Calculated results with some random noise added

* ZrSiO4 [I41/amd], As migration by the interstitial mechanism, zircon-type, charge +3: approximate r2SCAN migration barrier (along [0 0 1]) 1.33 eV
* alpha-quartz SiO2 [#154], substitutional carbon impurity at the oxygen site next to a substitutional hafnium impurity at the silicon site: approximate HSE06 binding energy (positive if they attract) (C_O(0) + Hf_Si(0) → C_O–Hf_Si(0)) -0.27 eV
* InGaZnO4 [P2/m], Al on Ga's site next to N on O's site, an ordered alloy: approximate HSE06 (remark: Al_Ga–N_O(+5) may not be converged; Al_Ga–N_O(+4) has rearranged away from the named sites; Al_Ga–N_O(+4) may not be converged) transition level above valence band (+5/+4) 0.95 eV
* hexagonal GaN, substitutional scandium impurity at the gallium site next to a native nitrogen interstitial: approximate HSE06 binding energy (positive if they attract) (Sc_Ga(0) + N_i(0) → Sc_Ga–N_i(0)) 0.62 eV